ML-r2SCAN+rVV10 predicts that Cd and Ga on each other's sites in rhombohedral Cd3 Ga2 Te6 (#167) (charge: 0) has a formation energy of a close antisite pair of 0.6 eV.
ML-r2SCAN+rVV10 predicts that CdZnS2 (P-4m2) (remark: without LO-TO splitting) has a highest phonon wavenumber at q = 0 (without LO–TO splitting) of 307 cm-1.